Machine-learning estimates, not calculations

crystal  method  remark  work of separation [J/m²]
TaSb$_{2}$ (001) [C2/m]/Sn (101) [I4$_{1}$/amd] junction  estimated r2SCAN+rVV10  -  1.9
LaZn (110) [Pm$\bar{3}$m]/PbClF (001) [P4/nmm] junction  estimated r2SCAN+rVV10  this method failed a lab check: work of separation  0.9
P4/mbm YB4(001) on Fm-3m NaI(100)  estimated r2SCAN+rVV10  this method failed a lab check: work of separation  0.9
RbDyS$_{2}$ (11$\bar{2}$0) [R$\bar{3}$m]/NaYS$_{2}$ (0001) [R$\bar{3}$m] junction  estimated r2SCAN+rVV10  -  0.7
PbF$_{2}$ (111) [Fm$\bar{3}$m]/NiO (100) [Fm$\bar{3}$m] junction  estimated r2SCAN+rVV10  -  0.8
Ca$_{3}$Ti$_{2}$O$_{7}$ (100) [Cmc2$_{1}$]/Ca$_{3}$WO$_{6}$ (010) [P2$_{1}$/c] junction  estimated r2SCAN+rVV10  -  1.1
Cu$_{2}$CdGeS$_{4}$ (110) [Pmn2$_{1}$]/Ba$_{3}$P$_{14}$ (010) [P2$_{1}$/c] junction  estimated r2SCAN+rVV10  -  0.6
Pt$_{3}$Si (10$\bar{1}$) [C2/m]/Ca$_{3}$Ti$_{2}$O$_{7}$ (100) [Cmc2$_{1}$] junction  estimated r2SCAN+rVV10  this method failed a lab check: work of separation  1.7
Ge (100) [Fd$\bar{3}$m]/SrZrO$_{3}$ (100) [Pm$\bar{3}$m] junction  estimated r2SCAN+rVV10  -  1.8
Ag$_{2}$F (01$\bar{1}$1) [P$\bar{3}$m1]/Ag$_{3}$Sn (100) [Pmmn] junction  estimated r2SCAN+rVV10  -  1.3
SrZrO$_{3}$ (101) [Pnma]/NaCl (100) [Fm$\bar{3}$m] junction  estimated r2SCAN+rVV10  -  1.1
PaAs$_{2}$ (001) [P4/nmm]/Cs$_{2}$S$_{3}$ (010) [Cmc2$_{1}$] junction  estimated r2SCAN+rVV10  this method failed a lab check: work of separation  0.4
YbHg (110) [Pm$\bar{3}$m]/RuB$_{2}$ (100) [Pmmn] junction  estimated r2SCAN+rVV10  -  2.7
MoB (001) [I4$_{1}$/amd]/LaOBr (001) [P4/nmm] junction  estimated r2SCAN+rVV10  this method failed a lab check: work of separation  0.4
MnSb (10$\bar{1}$1) [P6$_{3}$/mmc]/InS (010) [Pnnm] junction  estimated r2SCAN+rVV10  this method failed a lab check: work of separation  1.4
Sr$_{3}$SnO (110) [Pm$\bar{3}$m]/Ni (110) [Fm$\bar{3}$m] junction  estimated r2SCAN+rVV10  -  1.9